Crystal & Space group & System & Method & Remark & Result \\
\hline
Sc3RuC4 on 3C-SiC(110) & - & - & ML-r²SCAN & - & interface energy 1.78 J/m^2 \\
Sr6NiIn5 & Pmma & - & ML-r²SCAN & - & unscreened plasma frequency 3.45 eV \\
La2Pt2Ge (001) & Immm & - & ML-BEEF-vdW, on RPBE's structures & - & adsorption energy ΔE_ads of CO calculated with the BEEF-vdW functional -1.15 eV \\
ZrTiS4 homobilayer & - & - & ML-r²SCAN+rVV10 & this method failed a lab check & work of separation W_sep 0.296 J/m^2 \\
In0.375Al0.125Ga0.5As0.9375Sb0.0625/In0.875Al0.125As on GaSb(001) & - & - & ML-HSE06 with spin–orbit coupling & this method failed a lab check & conduction-band offset (In0.875Al0.125As minus In0.375Al0.125Ga0.5As0.9375Sb0.0625) -0.06 eV \\
InSe (0001) [R3m] with a CoSn (10-10) [P6/mmm] overlayer & - & - & ML-r²SCAN+rVV10 & this method failed a lab check & W_sep 0.71 J/m^2 \\
melt-quenched amorphous Se60Sb18Ge14Ga8 & - & - & ML-r²SCAN+D3 & a learned potential made the glass & energy of formation -0.26 eV/atom \\
BaNb2O6 & P-31m & - & ML-r²SCAN & - & CBM effective mass 3.4 m0 \\
amorphous Al2O3 with a V3Nb overlayer & - & - & ML-r²SCAN & a learned potential made the glass; this method failed a lab check & EWF 3.83 eV \\
NbPd2Cu2 & C2/m & - & ML-r²SCAN & - & unscreened plasma frequency 3.79 eV \\
InGaAs (50% In)/Al0.375Ga0.625As0.8125Sb0.1875 interface grown on GaSb(001) & - & - & ML-HSE06 with spin–orbit coupling & this method failed a lab check & conduction-band offset (Al0.375Ga0.625As0.8125Sb0.1875 minus In0.5Ga0.5As) 0.51 eV \\
melt-quenched amorphous Y2O3-doped SiO2 (9.9 mol% Y2O3) & - & - & ML-r²SCAN & a learned potential made the glass & energy of formation -3.06 eV/atom \\
TbBiB2O6 & Pca2_1 & - & ML-HSE06 & - & optical permittivity ε_opt 3.94 \\
La2Zr2O7 (110) [Fd-3m] with a Tb (0001) [P6_3/mmc] overlayer & - & - & ML-r²SCAN+rVV10 & this method failed a lab check & W_sep 1.33 J/m^2 \\
CsIn4Ga3 & P4/mmm & - & ML-r²SCAN & - & shear modulus of elasticity 20.1 GPa \\
Y2AuSn & Amm2 & - & ML-PBEsol & - & shear modulus of elasticity 40.8 GPa \\
NaHf2S4 & Pmmn & - & ML-r²SCAN & - & ΔE_f -1.77 eV/atom \\
InCrCl4 & P2_12_12_1 & - & ML-r²SCAN & - & shear modulus of elasticity 7.1 GPa \\
amorphous Fe72Zr22Hf6 & - & - & ML-r²SCAN & a learned potential made the glass & mass density 7.98 g/cm³ \\
ordered SrZr0.5Ti1.5FeO6 & P-1 & - & ML-r²SCAN+U & - & shear modulus of elasticity 66 GPa \\
amorphous Ge25In34As4Se37 & - & - & ML-r²SCAN with HSE06's shift & a learned potential made the glass; this method failed a lab check & predicted E_g (Tauc) 0.46 eV \\
Y2ZrO5 & Cmcm & temperature: 300 & ML-r²SCAN & - & mean κ_lat at 300 K with no phonon–isotope scattering (r2SCAN phonon BTE) 10.8 W/(m·K) \\
4H-SiC–amorphous Ga0.6P0.4O1.16N0.5 interface & - & - & ML-r²SCAN with hybrid band edges & a learned potential made the glass; this method failed a lab check & conduction band offset (Ga0.6P0.4O1.16N0.5 relative to 4H-SiC) 0.84 eV \\
MoPdF4 & C2/m & - & ML-HSE06 & - & optical permittivity ε_opt 3.44 \\